ML-DFT (r2SCAN) predicts that cubic LuBiPd$_{2}$O$_{7}$ (#227) has an electronic permittivity of 9.0.
ML-DFT (r2SCAN) predicts that C4Se2Te4 (P21/c) has an electronic permittivity by r2SCAN of 8.2.
ML-hybrid DFT (HSE06) predicts that Cs2KRb2Co2F12 (P3) has an electronic permittivity of 2.18.
ML-DFT (r2SCAN) predicts that triclinic Sr$_{5}$Ta$_{2}$Ru$_{3}$O$_{25}$ (#2) has an electronic permittivity by r2SCAN of 4.58.
ML-hybrid DFT (HSE06) predicts that tetragonal PrRuSbO$_{6}$ (#102) has an electronic permittivity of 4.83.
ML-hybrid DFT (HSE06) gives tetragonal SrGe$_{4}$O$_{9}$ (#85) an electronic permittivity of 3.11.
ML-hybrid DFT (HSE06) predicts that triclinic MgTi$_{4}$O$_{12}$ (#1) has an electronic permittivity of 4.10.
ML-DFT (r2SCAN) gives orthorhombic Cs$_{3}$RbSn$_{3}$Se$_{8}$ (#70) an electronic permittivity by r2SCAN of 4.33.
ML-hybrid DFT (HSE06) predicts that monoclinic Ca$_{5}$Si$_{2}$O$_{8}$Cl$_{2}$ (#14) has an electronic permittivity of 2.87.
ML-hybrid DFT (HSE06) gives gamma-barium metaphosphate an electronic permittivity of 2.53.
ML-DFT (r2SCAN) predicts that orthorhombic calcium zirconium oxide (#62) has an electronic permittivity of 4.28.
ML-DFT (r2SCAN) predicts that Mg3CdZn12Te16 (I-4m2) has an electronic permittivity by r2SCAN of 7.12.